Machine-learning estimates, not calculations

NbAs (001) grown on Pd7Se2 (001) / estimated r2SCAN+rVV10 / work of interfacial separation 3.85 J m⁻²
ZnO (11−20) with a Sn (100) overlayer / estimated r2SCAN+rVV10 (remark: this method failed a lab check: a work of adhesion's change between two substrates) / work of separation (WoS) 0.88 J m⁻²
Pm-3m ThRh3(100) on P4/mmm MnPd(101) / estimated r2SCAN+rVV10 / work of interfacial separation 4.07 J m⁻²
P42/mnm MnO2(100) on P21/c As2S3(010) / estimated r2SCAN+rVV10 / work of interfacial separation 0.51 J m⁻²
NbGe2 (10-10) grown on ScAlN2 (110) [wurtzite (10-10)] / estimated r2SCAN+rVV10 (remark: this method failed a lab check: work of separation) / work of interfacial separation 2.55 J m⁻²
InAs (110) grown on Dy2O2Te (103) / estimated r2SCAN+rVV10 / work of interfacial separation 0.55 J m⁻²
CuAu(101) on PtCoO2(01−12) (delafossite structure) / estimated r2SCAN+rVV10 (remark: this method has passed no lab check, and failed one on pairs that react) / work of separation (WoS) 1.91 J m⁻²
WN (10-10) grown on CoGa (110) / estimated r2SCAN+rVV10 / work of interfacial separation 1.7 J m⁻²
SnSb2Te4 (0001) grown on hexagonal ZnS (0001)A / estimated r2SCAN+rVV10 / work of interfacial separation 0.38 J m⁻²
Mo (100) grown on NbPd3 (101) / estimated r2SCAN+rVV10 / work of interfacial separation 5.26 J m⁻²
Fm-3m La(110) on P-4m2 Si3Ge(112) [diamond structure (110)] / estimated r2SCAN+rVV10 (remark: this method failed a lab check: work of separation) / work of interfacial separation 3.12 J m⁻²
Pm-3m YMg(100) on P-43m Cu3TaSe4(100) / estimated r2SCAN+rVV10 (remark: this method failed a lab check: work of separation) / work of interfacial separation 2.06 J m⁻²
Ta4N5 (001) grown on Ni3Si (100) / estimated r2SCAN+rVV10 / work of interfacial separation 3.49 J m⁻²
AlGaN2 (010) [wurtzite (10-10)] grown on ThCu2P2 (10-11) / estimated r2SCAN+rVV10 / work of interfacial separation 1.16 J m⁻²
Ge (100) grown on CaZn2P2 (0001) / estimated r2SCAN+rVV10 / work of interfacial separation 0.95 J m⁻²
MnPd (110) grown on BaZnF4 (110) / estimated r2SCAN+rVV10 (remark: this method failed a lab check: work of separation) / work of interfacial separation 0.95 J m⁻²
YPt2 (110) grown on perovskite CaSnO3 (100) / estimated r2SCAN+rVV10 (remark: this method failed a lab check: work of separation) / work of interfacial separation 2.61 J m⁻²
Mo5Si3 (100) grown on Lu2Ti2O7 (100) / estimated r2SCAN+rVV10 (remark: this method failed a lab check: work of separation) / work of interfacial separation 1.45 J m⁻²
Zr3AlN (010) grown on Cu6Sn5 (001) / estimated r2SCAN+rVV10 / work of interfacial separation 3.32 J m⁻²
Nd (0001) grown on Nb4O5 (201) / estimated r2SCAN+rVV10 / work of interfacial separation 2.3 J m⁻²
BaTe3 (001) grown on NaTmS2 (10-14) / estimated r2SCAN+rVV10 / work of interfacial separation 0.36 J m⁻²
Rb2SnCl6 (111) grown on cubic C (110) / estimated r2SCAN+rVV10 / work of interfacial separation 0.3 J m⁻²
Os(0001) on Sb2O3(100) (valentinite structure) / estimated r2SCAN+rVV10 (remark: this method failed a lab check: a work of adhesion's change between two substrates) / work of separation (WoS) 0.77 J m⁻²
NdPt2 (100) grown on CuBr (100) / estimated r2SCAN+rVV10 (remark: this method failed a lab check: work of separation) / work of interfacial separation 2.06 J m⁻²